Machine-learning estimates, not calculations

formula, symmetry, case, functional, migration barrier [eV]
hafnium oxide (HfO2), "P21/c, no. 14", "I hopping between interstitial positions, monoclinic, 3+ charge state", ML-r2SCAN, 2.21